Machine-learning estimates, not calculations

bixbyite In<sub>2</sub>O<sub>3</sub>, complex of a substitutional aluminum impurity at the indium site and a substitutional selenium impurity at the oxygen site / estimated hybrid DFT (HSE06) / binding energy (positive if they attract) (Al_In(0) + Se_O(0) → Al_In–Se_O(0)) 0.38 eV
diamond cubic Si [Fd-3m], S on Si's site next to interstitial F / estimated hybrid DFT (HSE06) / binding energy (positive if they attract) (between neutral defects) 1.86 eV
baddeleyite-type HfO<sub>2</sub>, complex of a substitutional lutetium impurity at the hafnium site and a substitutional tin impurity at the hafnium site / ML-predicted hybrid DFT (HSE06) / binding energy (positive if they attract) (Lu_Hf(+1) + Sn_Hf(0) → Lu_Hf–Sn_Hf(+1)) 0.16 eV
4H-SiC, complex of a substitutional lanthanum impurity at the carbon site and interstitial nitrogen / ML-hybrid DFT (HSE06) / binding energy (positive if they attract) (La_C(0) + N_i(0) → La_C–N_i(0)) 1.5 eV